Machine-learning estimates, not calculations

Within estimated DFT (r2SCAN), S migration by the interstitial mechanism in ZnSe (F-43m) (zinc-blende, charge +2) is found to have a migration barrier of 0.81 eV.
Ba interstitial migration in BeO (beryllia) (P6_3mc) (wurtzite, q=+2) was studied in ML-predicted DFT (r2SCAN), where its migration barrier equals 1.92 eV.
Within ML-predicted hybrid DFT (HSE06), Ta interstitial migration in Cu2O (copper(I) oxide) (Pn-3m) (cuprite, q=+4) is found to have a migration barrier of 1.28 eV.
Within ML-predicted hybrid DFT (HSE06), diffusion of the Zr_Si-V_Si complex in SiC (silicon carbide) (P6_3mc) (4H, q=-2) is found to have a migration barrier of 3.65 eV.
Mn interstitial migration in Si2N2O (disilicon dinitride oxide) (Cmc2_1) (orthorhombic, q=+2) was studied in surrogate DFT (r2SCAN), where its migration barrier equals 0.44 eV.
Within ML-predicted hybrid DFT (HSE06), Ge migration by the interstitial mechanism in CaF2 (Fm-3m) (fluorite-type, charge +4) is found to have a migration barrier of 2.41 eV.
Within ML-predicted DFT (r2SCAN), C migration by the vacancy mechanism in CdTe (F-43m) (zinc-blende, on Te's site, paired with a vacancy of Te, charge 0) is found to have a migration barrier of 1.66 eV.
Within estimated DFT (r2SCAN), diffusion of the Li_Al-V_Al complex in Al (aluminum) is found to have a migration barrier of 0.93 eV.
Diffusion of the Mo_Si-V_Si complex in NiSi2 (nickel disilicide) (Fm-3m) (fluorite-type) was studied in ML-predicted DFT (r2SCAN), where its migration barrier equals 2.08 eV.
Te interstitial migration in ZnS (zinc sulphide) (F-43m) (zinc-blende, q=+1) was studied in ML-estimated hybrid DFT (HSE06), where its migration barrier equals 0.75 eV.
Within ML-hybrid DFT (HSE06), Cr interstitial migration in Al2O3 (aluminum oxide) (R-3c) (corundum, q=0) is found to have a migration barrier of 2.97 eV.
C interstitial migration in MgO (magnesia) (q=+2) was studied in estimated hybrid DFT (HSE06), where its migration barrier equals 2.47 eV.
Within ML-estimated DFT (r2SCAN), Fe interstitial migration in TiO2 (titania) (I4_1/amd) (anatase, q=+1) is found to have a migration barrier of 0.78 eV.
Au interstitial migration in AlAs (aluminum arsenide) (q=+1) was studied in ML-estimated hybrid DFT (HSE06), where its migration barrier equals 0.42 eV.
Within surrogate hybrid DFT (HSE06), Si interstitial migration in InGaZnO4 (IGZO) (P2/m) (ordered crystalline, q=+2) is found to have a migration barrier of 1.3 eV.
Within ML-hybrid DFT (HSE06), Ta migration by the interstitial mechanism in SnO2 (P42/mnm) (rutile, charge +2) is found to have a migration barrier of 1.55 eV.